ML estimates for known or invented materials (not simulated directly)

Task: estimate the ML-r2SCAN result for a NiP/4H-SiC(0001) Schottky contact.
Answer: interface energy 1.6 J/m²